A fitted model's guesses for possibly hypothetical materials

[ML-r2SCAN and PBEsol+U] AlGa7Ge4S16 (C2): high-frequency dielectric constant = 6.87
[ML-DFT-r2SCAN] Ga3In3Y5 (P-43m), (211) surface: specific surface energy = 1.08 J/m^2
[ML-r2SCAN+rVV10] Sc2HfTe4 (C2/m): bulk modulus B0 = 52 GPa
[ML-DFT-HSE06] Sc5VNi4O14 (Amm2): formation energy from the elements = -2.67 eV per atom
[ML-DFT-HSE06] Y2MgSe4 (Fd-3m), promethium at the magnesium position (Pm(Mg)) (remark: further charges may be stable; 4f levels left out): (+/0) charge transition level above the VBM = 2.18 eV
[ML-r2SCAN+rVV10 with HSE06 band edges] MgSb2Te4 (R3m), Nd on Mg's site, in the growth that favours it most (remark: further charges may be stable): formation energy (EF = Eg/2) = 1.09 eV
[ML-GW (G0W0@r2SCAN)] YZnCl5 (C2/c): predicted Eg = 7.30 eV
[ML-r2SCAN+rVV10] NHSe2O4F2 (P21): predicted Eg = 4.23 eV
[ML-r2SCAN+rVV10] tellurium monoxide (TeO) (P21/c): shear modulus of elasticity = 15.1 GPa
[ML-r2SCAN+rVV10] Ca4Y4SnO11 (P-1): CBM effective mass = 1.19 m0
[ML-DFT-r2SCAN] Sr3Cu on amorphous Al2O3 (remark: a learned potential made the glass): unrelaxed work of separation = 2.39 J/m^2
[ML-DFT-r2SCAN] MgZnSi2As4 (I-4): mean linear CTE at room temperature = 5.7 10⁻⁶/K